# Properties predicted by machine learning (not simulated directly)

crystal  space group  case  theory  remark  result
RhMgVO<sub>5</sub>  P2<sub>1</sub>/c  -  ML-r2SCAN  -  ε<sub>s</sub> 10.6
Si12H5Cl5  P-1  -  ML-r2SCAN+rVV10  -  hole eff. mass 1.05 m_e
a-Sn<sub>0.47</sub>Si<sub>0.43</sub>Zn<sub>0.1</sub>O<sub>1.9</sub>  -  -  ML-r2SCAN+rVV10  a learned potential made the glass  density (d) 4.50 g cm⁻³
Cmcm BaPdS<sub>2</sub>(110) covered by P6<sub>3</sub>/mmc AuSn(10-11)  -  -  ML-r2SCAN+rVV10 with HSE06 band edges  this method failed a lab check  Schottky barrier Φ<sub>n</sub> 0.12 eV
ZrW<sub>2</sub>O<sub>8</sub> (zirconium tungstate)  P4<sub>2</sub>/mbc  -  ML-r2SCAN  -  E<sub>form</sub> -2.64 eV/atom
K<sub>2</sub>Rb<sub>4</sub>Sr<sub>2</sub>CaTh<sub>3</sub>S<sub>12</sub>  C2/c  -  ML-r2SCAN+rVV10  -  shear modulus of elasticity 22.8 GPa
ZnGeAsP  Cc  -  ML-r2SCAN  -  isotopically pure average lattice thermal conductivity at 300 K (r2SCAN, BTE) 24.2 W/mK
In2CdPbTeSe3  Pmn21  (103) surface  ML-r2SCAN  -  γ<sub>surf</sub> 0.26 J/m^2
U<sub>9</sub>Cr<sub>12</sub>B<sub>5</sub>  R-3m  -  ML-r2SCAN  -  bulk elastic modulus 120 GPa
LaScO3/Sr0.5Ca0.5Zr0.5Hf0.5O3 on Sr0.5Pb0.5HfO3(001)  -  -  an ML model of a dielectric-dependent hybrid + spin-orbit coupling  this method failed a lab check  valence-band edge of LaScO<sub>3</sub> above that of Sr<sub>0.5</sub>Ca<sub>0.5</sub>Zr<sub>0.5</sub>Hf<sub>0.5</sub>O<sub>3</sub> 0.55 eV
Al<sub>2</sub>Se<sub>3</sub> (aluminum selenide)  Cc  (22-1) surface  ML-r2SCAN+D4  -  E<sub>vac</sub> − E<sub>VBM</sub> 6.05 eV
Na<sub>4</sub>Ag<sub>12</sub>In<sub>4</sub>GeTe<sub>12</sub>  I23  -  ML-HSE06  -  predicted bandgap energy 0.92 eV
Ga4GeSb2Te  I-42m  -  ML-r2SCAN+rVV10  -  isotopically pure average lattice thermal conductivity at 300 K (r2SCAN, BTE) 13.8 W/mK
Mg6SbPN2  P4/mmm  -  ML-r2SCAN+rVV10  -  predicted bandgap energy 1.53 eV
CoLa2O4  Fd-3m  neutral La vacancy, La-rich  ML-r2SCAN+U  -  defect formation energy 10.51 eV
a-Ag<sub>35</sub>S<sub>65</sub>  -  -  ML-r2SCAN+rVV10  a learned potential made the glass  density (d) 4.76 g cm⁻³
Gd<sub>3</sub>InS<sub>6</sub>  Ia-3  neutral S-site vacancy, S-rich chemical potentials  ML-r2SCAN  -  defect formation energy 2.80 eV
a-Zr<sub>0.49</sub>Nb<sub>0.26</sub>Ge<sub>0.2</sub>Si<sub>0.05</sub>O<sub>2.13</sub>  -  -  ML-r2SCAN+rVV10  a learned potential made the glass  E<sub>form</sub> -3.01 eV/atom
α-Co2Si(001)/tetragonal Cu2ZnGeS4(110) contact  -  -  ML-r2SCAN+rVV10 with HSE06 band edges  this method failed a lab check  Schottky barrier Φ<sub>n</sub> 0.75 eV
Cccm SrGa<sub>2</sub>Te<sub>4</sub>(110)/C2/c Y<sub>2</sub>GeO<sub>5</sub>(20-1) interface  -  -  ML-r2SCAN+rVV10  this method failed a lab check  work of separation W<sub>sep</sub> 0.67 J/m^2
Li<sub>2</sub>BiTaO<sub>6</sub>  Pc  -  ML-HSE06  -  predicted bandgap energy 2.91 eV
a-Al<sub>0.38</sub>Si<sub>0.35</sub>La<sub>0.15</sub>Hf<sub>0.12</sub>O<sub>1.735</sub>  -  -  ML-r2SCAN+rVV10  a learned potential made the glass  E<sub>form</sub> -3.28 eV/atom
R-3 MgTiO3(01-12) on Cmc21 Ge2ON2(110)  -  -  ML-r2SCAN+rVV10 with HSE06 band edges  -  valence-band edge of MgTiO<sub>3</sub> above that of Ge<sub>2</sub>ON<sub>2</sub> -0.65 eV
Sr3Zr2TaO9  P-3m1  -  ML-r2SCAN+U  -  unscreened plasma frequency 2.59 eV